Estimated by a model fitted to DFT

Compound & Space group & System & Functional & Remark & Result \\
\hline
InP & F-43m & migration of interstitial Mn, zinc-blende, charge +1 & surrogate r2SCAN & - & migration barrier 0.62 eV \\
monoclinic HfO2 & - & As replacing a Hf atom next to C at an O site & estimated HSE06 & shallow levels aren't counted & position of the -3/-5 level above the VBM 5.44 eV \\
ZnS & F-43m & Be on the Zn site paired with a Zn vacancy, q = -2, zinc-blende & estimated r2SCAN & - & migration energy 1.55 eV \\
zinc-blende ZnTe & - & Li-on-Zn substitution directly beside Zr on the Zn sublattice & ML-predicted HSE06 & - & binding energy of the complex formed via Li_Zn(-1) + Zr_Zn(+2) → Li_Zn–Zr_Zn(+1) 0.66 eV \\